formula  symmetry  case  theory  result
(10-1) Ba$_{2}$CuAs$_{2}$ surface  C2/m  -  ML-r2SCAN+rVV10  vacuum work function 2.9 eV
orthorhombic MgCu<sub>2</sub>SiTe<sub>4</sub>(120)  Pmn2<sub>1</sub>  from the bulk band edges  ML-HSE  IP 5.2 eV
Ac$_{3}$AuO$_{6}$  P-1  -  ML-HSE  high-frequency dielectric constant ε$_{∞}$ 4.2
Zn$_{3}$HgTi$_{4}$O$_{12}$  P2$_{1}$/m  -  ML-HSE06, on the structure from r2SCANh  HSE06 electronic dielectric constant 5.0